# Approximate values from a learned model for materials that may not exist

IrO2(100)/ferroelectric orthorhombic ZrO2(110) junction; ML-r²SCAN+rVV10 (remark: this method failed a lab check); work of separation: 2.2 J/m²
P6/mmm TiB2(0001) on P6/mmm VB2(10-12), fit 4; ML-r²SCAN+rVV10 (remark: this method failed a lab check); work of separation: 5.8 J/m²